Q: What does ML-r²SCAN give for tetragonal Lu5 N11 P6 V19 Zr2 (P4/mmm)?
A: The electronic density of states at the Fermi level N(EF) is 0.452 per eV per atom.

Task: estimate the ML-r²SCAN result for orthorhombic As2 Fe1 Mg2 Rh1 (Ibam).
Answer: electronic density of states at the Fermi level N(EF) 0.321 per eV per atom

Q: What does ML-r²SCAN give for NaLi6V8B18F2 (P3m1)?
A: The electronic density of states at the Fermi level N(EF) is 0.235 per eV per atom.

Task: estimate the ML-r²SCAN result for Sc4Pt3 (P-3).
Answer: electronic density of states at the Fermi level N(EF) 0.62 per eV per atom

Q: What does ML-r²SCAN give for Np3Fe4Cu2P6 (Pmm2)?
A: The electronic density of states at the Fermi level N(EF) is 0.388 per eV per atom.

Task: estimate the ML-r²SCAN result for trigonal Au7 Ca2 Pd2 Sr1 (P3m1).
Answer: electronic density of states at the Fermi level N(EF) 0.322 per eV per atom

Q: What does ML-r²SCAN give for cubic Mg2 Pd6 Si1 (Fm3̄m)?
A: The electronic density of states at the Fermi level N(EF) is 0.152 per eV per atom.

Task: estimate the ML-r²SCAN result for orthorhombic Co3 Cr12 Ge1 (Pmmm).
Answer: electronic density of states at the Fermi level N(EF) 0.61 per eV per atom

Q: What does ML-r²SCAN give for Pd6GaSb (P4/mmm)?
A: The electronic density of states at the Fermi level N(EF) is 0.244 per eV per atom.

Q: What does ML-PBEsol give for cubic C5 Ge2 Mo3 Ru1 Ti4 (Fd3̄m)?
A: The electronic density of states at the Fermi level N(EF) is 0.541 per eV per atom.

Task: estimate the ML-r²SCAN result for tetragonal Au4 Mg1 Zn2 (I4/mmm).
Answer: electronic density of states at the Fermi level N(EF) 0.275 per eV per atom

Q: What does ML-r²SCAN give for orthorhombic B2 Nb5 S2 (Cmce)?
A: The electronic density of states at the Fermi level N(EF) is 0.407 per eV per atom.

Task: estimate the ML-r²SCAN result for Dy2PtZn4Si2 (I4/mmm).
Answer: electronic density of states at the Fermi level N(EF) 0.265 per eV per atom

Q: What does ML-r²SCAN+rVV10 give for rhombohedral Gd4 Pm1 Sc5 Se15 Tm3 (R3̄m)?
A: The electronic density of states at the Fermi level N(EF) is 0.392 per eV per atom.

Q: What does ML-r²SCAN give for hexagonal B1 Be3 Pd2 (P6₃/mmc)?
A: The electronic density of states at the Fermi level N(EF) is 0.305 per eV per atom.

Task: estimate the ML-r²SCAN result for orthorhombic Ca1 Mg1 Ni4 (Cmmm).
Answer: electronic density of states at the Fermi level N(EF) 0.73 per eV per atom

Q: What does ML-PBEsol give for CaMgCu17Sn6 (Pmmm)?
A: The electronic density of states at the Fermi level N(EF) is 0.301 per eV per atom.

Task: estimate the ML-r²SCAN+rVV10 result for monoclinic B7 Bi1 Pt2 (C2/c).
Answer: electronic density of states at the Fermi level N(EF) 0.159 per eV per atom

Q: What does ML-r²SCAN give for cubic As1 K8 Mo7 O27 Ti3 (Pm3̄m)?
A: The electronic density of states at the Fermi level N(EF) is 0.193 per eV per atom.

Task: estimate the ML-r²SCAN+rVV10 result for Cs2Zr12ScTe2N4 (Cmce).
Answer: electronic density of states at the Fermi level N(EF) 0.507 per eV per atom

Task: estimate the ML-r²SCAN result for orthorhombic Au3 Cr1 Ga1 (Pmmn).
Answer: electronic density of states at the Fermi level N(EF) 0.284 per eV per atom

Q: What does ML-r²SCAN give for PrSi2 (I41/amd)?
A: The electronic density of states at the Fermi level N(EF) is 0.434 per eV per atom.

Task: estimate the ML-r²SCAN result for cubic Ga3 Si2 (P4₁32).
Answer: electronic density of states at the Fermi level N(EF) 0.299 per eV per atom

Task: estimate the ML-r²SCAN result for orthorhombic Ag1 B2 Hf2 (Cmmm).
Answer: electronic density of states at the Fermi level N(EF) 0.347 per eV per atom